Estimated by a model fitted to DFT

formula; symmetry; system; theory; result
HfO2; Pca21; complex of a W atom occupying a Hf site and an extra, interstitial H atom; ML-estimated HSE06; energy gain upon W_Hf(-6) + H_i(-1) → W_Hf–H_i(-7) -0.16 eV
α-quartz GeO2; P3121; interstitial Cl beside a S_O substitution; ML-predicted HSE06; binding energy of the +1 complex 0.76 eV
corundum (Al2O3); -; nearest-neighbour configuration of a single P atom replacing Al and N substituting for O; ML-HSE06; neutral complex dissociation energy 3.35 eV
ZB GaAs; -; complex of substitutional aluminum on the gallium sublattice and an extra, interstitial nitrogen atom; ML-estimated HSE06; binding energy (attraction positive) for Al_Ga(0) + N_i(-1) → Al_Ga–N_i(-1) 0.39 eV
fluorite CaF2; -; carbon at a fluorine site next to a hydrogen interstitial; surrogate HSE06; binding energy (positive if they attract) (C_F(+1) + H_i(+1) → C_F–H_i(+2)) 1.53 eV
rock-salt MgO; -; Na_Mg substitutional defect and a single Nb atom replacing Mg side by side; surrogate HSE06; binding energy (Fermi level at the conduction band's bottom) 0.09 eV
Hf0.5Zr0.5O2 in hafnia's polar orthorhombic form, with Hf and Zr in alternate (001) planes; -; phosphorus atom occupying a zirconium site beside lanthanum in place of one zirconium atom; estimated HSE06; binding energy for E_F pinned at the host's own trapped hole's level 0.29 eV
anatase TiO2; -; Y replacing a Ti atom beside substitutional Si on the O sublattice; ML-predicted HSE06; binding energy (positive if they attract) (Fermi level at the host's own trapped hole's level) 0.04 eV
bixbyite In2O3; -; single Cr interstitial and the O vacancy on neighbouring sites; estimated HSE06; binding energy of the 0 complex 0.94 eV
cubic Y2O3; -; nearest-neighbour configuration of the Si-on-Y substitution and interstitial N; estimated HSE06; binding energy, neutral complex from neutral partners 3.74 eV
InGaZnO4; P2/m; single Na atom replacing Ga immediately neighbouring a vacant Zn site, an ordered alloy; ML-HSE06; neutral-state association energy 2.27 eV
cubic Sc2O3; Ia-3; empty Sc lattice site and the Se_O substitutional defect on neighbouring sites; ML-predicted HSE06; binding energy in the neutral charge state 4.34 eV